Output of a DFT surrogate (not calculations):

a HfTa gate electrode on a-Al2O3 was studied in ML-DFT (r2SCAN) (remark: a learned potential made the glass), where its unrelaxed interfacial separation energy per unit area equals 3.7 J/m2.
an Os3Ca gate electrode on a-HfSiO4 was studied in ML-DFT (r2SCAN) (remark: a learned potential made the glass), where its unrelaxed interfacial separation energy per unit area equals 1.8 J/m2.
a W3Cd gate electrode on a-Al2O3 was studied in ML-DFT (r2SCAN) (remark: a learned potential made the glass), where its unrelaxed interfacial separation energy per unit area equals 1.1 J/m2.
Within ML-DFT (r2SCAN), ReSi on amorphous HfO2 (remark: a learned potential made the glass) is found to have an unrelaxed interfacial separation energy per unit area of 1.8 J/m2.
Within ML-DFT (r2SCAN), crystalline Zr3Ti on amorphous ZrO2 (remark: a learned potential made the glass) is found to have an unrelaxed interfacial separation energy per unit area of 4.5 J/m2.
Within ML-DFT (r2SCAN), crystalline W3Al on amorphous HfO2 with 7 O/nm² between them (remark: a learned potential made the glass) is found to have an unrelaxed interfacial separation energy per unit area of 3.0 J/m2.
Nb3Cu on amorphous SiO2 was studied in ML-DFT (r2SCAN) (remark: a learned potential made the glass), where its unrelaxed interfacial separation energy per unit area equals 1.5 J/m2.
a largely disordered Hf3Cu gate electrode on a-Al2O3 was studied in ML-DFT (r2SCAN) (remark: a learned potential made the glass), where its unrelaxed interfacial separation energy per unit area equals 4.0 J/m2.
a Pb3Tl gate electrode on a-HfO2 was studied in ML-DFT (r2SCAN) (remark: a learned potential made the glass), where its unrelaxed interfacial separation energy per unit area equals 0.3 J/m2.
Within ML-DFT (r2SCAN), a BeZr gate electrode on a-SiO2 (remark: a learned potential made the glass) is found to have an unrelaxed interfacial separation energy per unit area of 3.0 J/m2.
a Nb3Mo gate electrode on a-ZrO2, interfacial oxygen 4.5 nm⁻² was studied in ML-DFT (r2SCAN) (remark: a learned potential made the glass), where its unrelaxed interfacial separation energy per unit area equals 3.4 J/m2.
a crystalline Os gate electrode on a-HfSiO4, interfacial oxygen 2 nm⁻² was studied in ML-DFT (r2SCAN) (remark: a learned potential made the glass), where its unrelaxed interfacial separation energy per unit area equals 0.9 J/m2.
Within ML-DFT (r2SCAN), crystalline Si on amorphous Al2O3 (remark: a learned potential made the glass) is found to have an unrelaxed interfacial separation energy per unit area of 1.9 J/m2.
Within ML-DFT (r2SCAN), TaTl on amorphous SiO2 (remark: a learned potential made the glass) is found to have an unrelaxed interfacial separation energy per unit area of 0.2 J/m2.
Within ML-DFT (r2SCAN), a crystalline Mo3Zn gate electrode on a-HfO2 (remark: a learned potential made the glass) is found to have an unrelaxed interfacial separation energy per unit area of 2.2 J/m2.
a crystalline WVN2 gate electrode on a-Al2O3, interfacial oxygen 2 nm⁻² was studied in ML-DFT (r2SCAN) (remark: a learned potential made the glass), where its unrelaxed interfacial separation energy per unit area equals 2.4 J/m2.